Machine-learning estimates, not calculations

hexagonal lanthanum sesquioxide (P-3m1), vanadium interstitial migration, q=+3; ML-DFT-r2SCAN; migration barrier: 1.63 eV
quartz-type germanium(IV) oxide, In incorporated on the Ge sublattice adjacent to S incorporated on the O sublattice; estimated DFT-HSE06 (remark: shallow levels aren't counted); transition level below conduction band (0/-1): 2.81 eV
HfO2 (Pca21), interstitial N next to interstitial Na; ML-DFT-HSE06 (remark: shallow levels aren't counted); transition level above valence band (+3/+2): 1.73 eV
molybdenite (moly disulfide) (P6_3/mmc), Ti incorporated on the Mo sublattice adjacent to a Cl interstitial defect; ML-DFT-HSE06; binding energy (positive if they attract) (Fermi level at mid-gap): 1.53 eV
4H-SiC (P63mc), Cl on C's site next to Lu on C's site; estimated DFT-HSE06; binding energy (positive if they attract) (Fermi level at mid-gap): 1.35 eV
zinc-blende SiGe, F incorporated on the Ge sublattice adjacent to Zn incorporated on the Si sublattice, ordered alloy; ML-DFT-HSE06 (remark: shallow levels aren't counted); transition level above valence band (+1/0): 0.69 eV
β-trisilicon tetranitride (P6_3/m), Ti interstitial migration, q=+1; ML-predicted DFT-r2SCAN; migration barrier: 0.85 eV
α-aluminum(III) oxide (R-3c), F incorporated on the O sublattice adjacent to Mo incorporated on the Al sublattice; estimated DFT-HSE06 (remark: shallow levels aren't counted); transition level above valence band (0/-1): 6.84 eV
tetragonal strontium titanium trioxide (I4/mcm), Ba incorporated on the Ti sublattice adjacent to a Cl interstitial defect; ML-predicted DFT-HSE06; binding energy (positive if they attract) (between neutral defects): 0.81 eV
monoclinic gallium sesquioxide, Ni incorporated on the Ga sublattice adjacent to Zn incorporated on the Ga sublattice; ML-predicted DFT-HSE06; binding energy (positive if they attract) (Fermi level at mid-gap): -0.34 eV
zinc-blende GaP (F-43m), Na on Ga's site next to interstitial H; surrogate DFT-HSE06 (remark: shallow levels aren't counted); transition level above valence band (0/-1): 0.22 eV
cubic yttrium sesquioxide, Hf incorporated on the Y sublattice adjacent to Ti incorporated on the Y sublattice; surrogate DFT-HSE06; binding energy (positive if they attract) (Hf_Y(0) + Ti_Y(-1) → Hf_Y–Ti_Y(-1)): 0.29 eV
alpha-gallium mononitride, As incorporated on the Ga sublattice adjacent to Cu incorporated on the Ga sublattice; ML-predicted DFT-HSE06; binding energy (positive if they attract) (As_Ga(+2) + Cu_Ga(-1) → As_Ga–Cu_Ga(+1)): 1.18 eV
wurtzite beryllium monoxide (P6_3mc), B incorporated on the Be sublattice adjacent to Mo incorporated on the Be sublattice; surrogate DFT-HSE06 (remark: shallow levels aren't counted); transition level above valence band (+2/+1): 4.65 eV
wurtzite AlN (P63mc), Li on Al's site next to interstitial N; ML-predicted DFT-HSE06; binding energy (positive if they attract) (between neutral defects): 3.68 eV
zinc-blende gallium monoarsenide (F-43m), Fe incorporated on the Ga sublattice adjacent to Li incorporated on the Ga sublattice; estimated DFT-HSE06 (remark: shallow levels aren't counted); transition level above valence band (-2/-3): 1.13 eV
rutile titanium(IV) oxide (P4_2/mnm), Cu interstitial defect adjacent to a Fe interstitial defect; estimated DFT-HSE06 (remark: shallow levels aren't counted); transition level above valence band (+6/+5): 0.12 eV
monoclinic ZrO2 (P21/c), vacancy of O next to interstitial Li; surrogate DFT-HSE06; binding energy (positive if they attract) (between neutral defects): 1.15 eV
CuAu-I ordered InGaAs2 (P-4m2), P incorporated on the As sublattice adjacent to Te incorporated on the As sublattice, ordered alloy; surrogate DFT-HSE06; binding energy (positive if they attract) (P_As(0) + Te_As(+1) → P_As–Te_As(+1)): 0.01 eV
bulk 2H-tungsten(IV) sulfide (P6_3/mmc), Pd interstitial migration, q=0; ML-DFT-HSE06; migration barrier: 0.98 eV
c-elemental silicon, substitutional S adjacent to a Cu interstitial defect; surrogate DFT-HSE06 (remark: shallow levels aren't counted); transition level above valence band (+1/0): 0.83 eV
h-boron nitride (P6_3/mmc), Be incorporated on the B sublattice adjacent to Sr incorporated on the B sublattice; ML-DFT-HSE06; binding energy (positive if they attract) (Be_B(-1) + Sr_B(-1) → Be_B–Sr_B(-2)): -0.73 eV
rutile tin(IV) oxide, Sr incorporated on the Sn sublattice adjacent to Te incorporated on the O sublattice; ML-estimated DFT-HSE06 (remark: shallow levels aren't counted); transition level above valence band (0/-2): 2.18 eV
α-calcium difluoride, O incorporated on the F sublattice adjacent to Zr incorporated on the Ca sublattice; ML-DFT-HSE06 (remark: shallow levels aren't counted); transition level above valence band (+1/0): 7.62 eV
zinc-blende gallium(III) antimonide (F-43m), Be interstitial migration, q=0; ML-DFT-HSE06; migration barrier: 0.72 eV
hafnon (hafnium(IV) silicate), Ba incorporated on the Hf sublattice adjacent to C incorporated on the O sublattice; ML-DFT-HSE06; binding energy (positive if they attract) (between neutral defects): 5.61 eV
B1 magnesium monoxide, Te incorporated on the O sublattice adjacent to Zn incorporated on the Mg sublattice; estimated DFT-HSE06; binding energy (positive if they attract) (Te_O(0) + Zn_Mg(-1) → Te_O–Zn_Mg(-1)): 0.9 eV
zinc-blende boron monoarsenide (F-43m), Ge interstitial migration, q=-2; estimated DFT-r2SCAN; migration barrier: 1.61 eV
bcc columbium (Im-3m), diffusion of Nb-site Zn via Nb vacancies; ML-DFT-r2SCAN; migration barrier: 0.97 eV
B4 zinc monoxide, Ta incorporated on the Zn sublattice adjacent to a Ni interstitial defect; estimated DFT-HSE06; binding energy (positive if they attract) (between neutral defects): 0.24 eV
diamond-cubic germanium (Fd-3m), diffusion of Ge-site Ru via Ge vacancies, q=-1; ML-predicted DFT-r2SCAN; migration barrier: 1.14 eV
ZrSiO4 (I41/amd), Sb migration by the interstitial mechanism, zircon-type, charge +3; ML-predicted DFT-r2SCAN; migration barrier: 1.63 eV